These calculated values have been blurred a little, so none is exact

Crystal & Symmetry & System & Theory & Remark & Result \\
\hline
wurtzite ZnO & - & lithium-indium pair (Li_Zn–In_Zn) & approximate HSE06 hybrid DFT & Li_Zn probably holds its hole too weakly here & pair binding energy (Fermi energy at the conduction band edge, positive if bound) 0.6 eV \\
monoclinic HfO2 & - & hydrogen-vacancy pair (H_i–V_Hf) & approximate HSE06 hybrid DFT & the host may rearrange around v_Hf–H_i(0); the host may rearrange around v_Hf(-1) & pair binding energy ((V_Hf–H_i)[0] from V_Hf[-] + H_i[+], positive if bound) 1.64 eV \\
monoclinic ZrO2 & P21/c & Cl on O's site next to Ge on Zr's site & approximate HSE06 hybrid DFT & Cl_O–Ge_Zr(+5) may not be converged; the host may rearrange around Cl_O–Ge_Zr(+5); the host may rearrange around Cl_O(+3) & pair binding energy ((Cl_O–Ge_Zr)[5+] from Cl_O[3+] + Ge_Zr[+] + h⁺, positive if bound) 1.29 eV \\
zinc-blende GaAs & F-43m & O on As's site next to Si on Ga's site & approximate HSE06 hybrid DFT & O_As–Si_Ga(-2) has rearranged away from the named sites; the host may rearrange around O_As(-1) & pair binding energy ((O_As–Si_Ga)[2-] from O_As[-] + Si_Ga[+] + 2 e⁻, positive if bound) 1.05 eV \\